Surrogate-model predictions

{"compound": "SrRuO3(010) on a K(100) substrate", "method": "ML-estimated r2SCAN+rVV10", "work of separation per unit area [J/m^2]": 2}
{"compound": "K(110) on top of HfGeO4(112) (scheelite type)", "method": "ML-estimated r2SCAN+rVV10", "remark": "this method failed a lab check: a work of adhesion's change between two substrates", "interface separation energy [J/m^2]": 1.4}
{"compound": "Pm-3m BaNbO3(110) on Pm-3m NiAl(110)", "method": "ML-estimated r2SCAN+rVV10", "work of separation per unit area [J/m^2]": 1.5}
{"compound": "AlB2(10-11) on a HfB12(110) substrate", "method": "ML-estimated r2SCAN+rVV10", "work of separation per unit area [J/m^2]": 3}
{"compound": "LaBi(100) on a CdTe(110) substrate", "method": "ML-estimated r2SCAN+rVV10", "remark": "this method failed a lab check: work of separation", "work of separation per unit area [J/m^2]": 0.5}
{"compound": "Pnma Ca2Si(001) on P42/m La2Pd2O5(111)", "method": "ML-estimated r2SCAN+rVV10", "work of separation per unit area [J/m^2]": 2.6}
{"compound": "ScRh3(100) on a BaSnO3(100) substrate", "method": "ML-estimated r2SCAN+rVV10", "remark": "this method failed a lab check: work of separation", "work of separation per unit area [J/m^2]": 2.5}
{"compound": "Hf5Ge3(10-10) on a ZrIr3(110) substrate", "method": "ML-estimated r2SCAN+rVV10", "work of separation per unit area [J/m^2]": 5.7}
{"compound": "Ir(110) on a PtP2(110) substrate", "method": "ML-estimated r2SCAN+rVV10", "remark": "this method failed a lab check: work of separation", "work of separation per unit area [J/m^2]": 3.9}
{"compound": "P6/mmm TaB2(10-12) on Fm-3m YP(100)", "method": "ML-estimated r2SCAN+rVV10", "work of separation per unit area [J/m^2]": 2}
{"compound": "P21/m TaSe3(10-2) on Fd-3m C(110)", "method": "ML-estimated r2SCAN+rVV10", "remark": "this method failed a lab check: work of separation", "work of separation per unit area [J/m^2]": 1.2}
{"compound": "MgI2(0001) on a KNdS2(0001) substrate", "method": "ML-estimated r2SCAN+rVV10", "work of separation per unit area [J/m^2]": 0.2}
{"compound": "Os(0001) on a CaTi2O4(001) substrate", "method": "ML-estimated r2SCAN+rVV10", "work of separation per unit area [J/m^2]": 2.8}
{"compound": "Tb(10-10) on a VTc(100) substrate", "method": "ML-estimated r2SCAN+rVV10", "work of separation per unit area [J/m^2]": 4.1}
{"compound": "I41/a CaMoO4(101) on Pm-3m Ca3SnO(110)", "method": "ML-estimated r2SCAN+rVV10", "work of separation per unit area [J/m^2]": 1.2}
{"compound": "MoB(001) on a Tl(0001) substrate", "method": "ML-estimated r2SCAN+rVV10", "work of separation per unit area [J/m^2]": 1.7}